Surrogate-model predictions

With estimated HSE06, we obtain for Sc occupying one Hf site immediately neighbouring the Si-on-Hf substitution in monoclinic HfO2 a binding energy (positive if they attract) (Sc_Hf(+1) + Si_Hf(+1) → Sc_Hf–Si_Hf(+2)) of 0.48 eV.
With ML-predicted HSE06, we obtain for substitutional Si on the C site in the first coordination shell of one Sr atom in place of a host Si atom in 4H-SiC in P63mc (remark: shallow levels aren't counted) a ε(-1/-2) referenced to the valence band edge of 2.24 eV.
Calculations on mobile interstitial S with charge 0 in GeO2 (rutile) with ML-predicted r2SCAN yield a migration enthalpy of 0.83 eV.
With surrogate HSE06, we obtain for the Li_Si-S_O complex in alpha-quartz SiO2 in P3221 (remark: shallow levels aren't counted) a ε(+3/+2) above the valence band maximum of 0.79 eV.
Calculations on a nearest-neighbor pair of a copper atom at an interstitial site and titanium substituting for lanthanum in hexagonal La2O3 with ML-HSE06 yield a binding energy of the +3 complex of 0.38 eV.
With ML-HSE06, we obtain for a N atom occupying an O site beside substitutional Ga on the Hf sublattice in HfSiO4 in I41/amd a binding energy (positive if they attract) (Ga_Hf(-1) + N_O(+2) → Ga_Hf–N_O(+1)) of 1.97 eV.
Calculations on the first-neighbour pair formed by one Sn atom in place of a host C atom and In at a site normally held by C in diamond with surrogate HSE06 yield an energy lowering upon pairing, In_C(-1) + Sn_C(0) → In_C–Sn_C(-1) of -2.12 eV.
Calculations on the Na_Al-Cu_i complex in corundum (Al2O3) with ML-predicted HSE06 (remark: shallow levels aren't counted) yield an energy of the +3/+2 transition above the valence band top of 0.28 eV.
Calculations on Re_Ga–V_Ga pair carrying total charge -2 in GaN in P63mc (wurtzite) with estimated HSE06 yield a rate-limiting migration barrier of 2.59 eV.
With ML-predicted HSE06, we obtain for a F interstitial paired with interstitial Na in silicon a neutral-state association energy of 1.5 eV.
Calculations on the Mg_In-Si_Ga pair in crystalline InGaZnO4, with Ga and Zn ordered in rows with estimated HSE06 yield a binding energy (positive if they attract) (between neutral defects) of 2.86 eV.
Calculations on N substituting for As and a single Sb atom replacing In side by side in CuAu-I ordered InGaAs2 (an ordered alloy) with ML-HSE06 yield a binding energy (positive if they attract) (N_As(0) + Sb_In(+2) + e⁻ → N_As–Sb_In(+1)) of 0.08 eV.
Calculations on the nearest-neighbour configuration of Ti on the Si sublattice and Lu on the Si sublattice in β-Si3N4 with ML-predicted HSE06 yield a binding energy of the pair in charge state 0 of 0.23 eV.
Calculations on the first-neighbour pair formed by the B_Hf substitutional defect and a vacancy on the O sublattice in Hf0.5Zr0.5O2 in hafnia's polar orthorhombic form, with Hf and Zr in alternate (001) planes with ML-estimated HSE06 (remark: shallow levels aren't counted) yield a transition level for +1/-1 relative to the VBM of 4.33 eV.
With ML-HSE06, we obtain for the +4 state of the interstitial Fe atom in In2O3 (bixbyite) a hopping barrier for long-range diffusion of 1.19 eV.
With estimated r2SCAN, we obtain for the +1 state of Ru atom at an interstitial site in GaP (zinc-blende) a rate-limiting migration barrier of 0.93 eV.